# Estimates from a network trained on simulations for known or invented materials (not first-principles results)

hexagonal W3Co3Bi2 [P-6m2] / ML-DFT (r2SCAN) / enthalpy of formation: 0.26 eV atom⁻¹
monoclinic BiNb2O6(001) slab [C2/m] / ML-DFT (r2SCAN) / WF: 3.66 eV
Y2ScCu7Si5 [I-4m2] / ML-DFT (r2SCAN) / incompressibility: 125 GPa
amorphous In42Te36Ti22 oxide / ML-DFT (r2SCAN) (remark: a learned potential made the glass) / static dielectric constant: 19.2
Sr3GeO [Pm-3m], O migration by the interstitial mechanism, charge: -2, path: the easiest / ML-r2SCAN on a learned potential's paths / migration barrier E_m: 0.43 eV
monoclinic Y4Mg3Rh2(111) slab [P2/m] / ML-r2SCAN+rVV10 / WF: 3.39 eV
rutile-type RuO2 (100) on top of anti-K2NiF4-type Ca4P2O (110) / ML-r2SCAN+rVV10 (remark: this method failed a lab check) / W_sep: 1.50 J m⁻²
a-Al0.38Zn0.34Sn0.16In0.12Ox / ML-r2SCAN+rVV10 (remark: a learned potential made the glass) / modulus of elasticity: 120 GPa
Rh3Au [P63/mmc], (10-10) surface / ML-DFT (r2SCAN) / r²SCAN adsorption energy of H: -0.61 eV
BL NiSb2S4 / ML-r2SCAN+rVV10 (remark: this method failed a lab check) / work of separation W_sep: 0.361 J m⁻²
rhombohedral Ba8As4PSe [R3] / ML-PBEsol + SOC / electron-phonon resistivity at 300 K: 212 μΩ cm
La8FeCu8Pd2 [Pmm2] / ML-DFT (r2SCAN) / incompressibility: 59 GPa
a-ZrSiHfOx (Zr:Si:Hf = 50:30:20) / ML-r2SCAN+rVV10 (remark: a learned potential made the glass) / formation energy relative to the pure elements: -3.44 eV atom⁻¹
triclinic PdMn2V3(PO4)6 [P1] / ML-r2SCAN+U / incompressibility: 136 GPa
Y3BiS6 [P21/m], (10-1) surface / ML-DFT (r2SCAN) / surface energy per unit area: 0.54 J m⁻²
tetragonal LaAuZn3 [I4mm] / ML-DFT (r2SCAN) / estimated E_gap: 0.00 eV